Machine-learning estimates, not calculations

| Compound | Functional | Remark | Work of separation W_sep [J m-2] |
|---|---|---|---|
| tetragonal SrNb4O6(001) on a tetragonal CoPt(001) substrate | surrogate r2SCAN+rVV10 | - | 1.76 |
| I4/mmm Pa(110) on P4/nmm AgLaOS(001) | surrogate r2SCAN+rVV10 | this method failed a lab check: work of separation | 2.76 |
| cubic YSe(100) on a fcc Au(110) substrate | surrogate r2SCAN+rVV10 | - | 2 |
| L21 Co2FeAl(100) on a cubic ZnSe(100) substrate | surrogate r2SCAN+rVV10 | this method failed a lab check: work of separation | 2.04 |
| tetragonal CuAu(101) on an AlB2-type YSi2(10-10) substrate | surrogate r2SCAN+rVV10 | - | 2.39 |
| tetragonal Bi2O2Se(112) on an orthorhombic GaO2H(100) substrate | surrogate r2SCAN+rVV10 | - | 0.38 |
| hcp Os(0001) on a trigonal ZrTe2(0001) substrate | surrogate r2SCAN+rVV10 | - | 1.21 |
| hexagonal Hf(10-10) on a hexagonal ScB2(11-20) substrate | surrogate r2SCAN+rVV10 | - | 4.14 |
| CrB-type TaB(010) on a tetragonal Th2N2Te(101) substrate | surrogate r2SCAN+rVV10 | this method failed a lab check: work of separation | 1.9 |
| Sc-terminated ScB2(0001)/La(111) interface | surrogate r2SCAN+rVV10 | this method has passed no lab check, and failed one on pairs that react | 2.07 |
| orthorhombic FeAl6(001) on a trigonal CdAs2O6(10-11) substrate | surrogate r2SCAN+rVV10 | this method failed a lab check: work of separation | 3.09 |
| P63/mmc PtSb(10-11) on R-3 SbI3(10-11) | surrogate r2SCAN+rVV10 | this method failed a lab check: work of separation | 0.88 |
| rutile IrO2(110) on a tetragonal SrTiN2(001) substrate | surrogate r2SCAN+rVV10 | this method failed a lab check: work of separation | 1.64 |
| trigonal Ti3O(10-10) on a cubic FeNi3(100) substrate | surrogate r2SCAN+rVV10 | - | 4.77 |
| OsB2(210)/CuPd(110) interface | surrogate r2SCAN+rVV10 | this method has passed no lab check, and failed one on pairs that react | 3.28 |
| body-centered tetragonal In(101) on a MAX-phase Zr2InN(0001) substrate | surrogate r2SCAN+rVV10 | - | 3.15 |